Machine-learning estimates, not calculations

magnesium fluoride (100) [P4₂/mnm] grown on RbPrSe₂ (0001) [R3̄m] by estimated r²SCAN+rVV10 => work of separation W_sep 0.21 J m-2
tantalum nitride (100) [Fm3̄m] grown on LuPd (100) [Pm3̄m] by estimated r²SCAN+rVV10 => work of separation W_sep 2.8 J m-2